Estimates for ideal, clean interfaces

Calculations on As(0001)/Ti2AlC(0001) with ML-r²SCAN+rVV10 yield a work of separation of 2.75 J/m².
Calculations on Cu(110)/SrRuO3(010) with ML-r²SCAN+rVV10 yield a work of separation of 2.33 J/m².
Calculations on Co2Si(100)/WB(001) with ML-r²SCAN+rVV10 yield a work of separation of 5.3 J/m².
Calculations on Im-3m Mo(110) on C2/m BiS2(10-1) with ML-r²SCAN+rVV10 (remark: this method failed a lab check: work of separation) yield a work of separation of 2.96 J/m².
Calculations on ZrGe(001)/Bi(0001) with ML-r²SCAN+rVV10 yield a work of separation of 0.89 J/m².
Calculations on F-43m NiMnSb(110) on I-42m Cu2CdSiTe4(110) with ML-r²SCAN+rVV10 (remark: this method failed a lab check: work of separation) yield a work of separation of 1.33 J/m².
Calculations on the Au(111)/VN(001) interface with ML-r²SCAN+rVV10 (remark: this method has passed no lab check, and failed one on pairs that react) yield a work of separation of 1.51 J/m².
With ML-r²SCAN+rVV10, we obtain for the Co(0001)/MoC(10−11) interface (remark: this method has passed no lab check, and failed one on pairs that react) a work of separation of 4.01 J/m².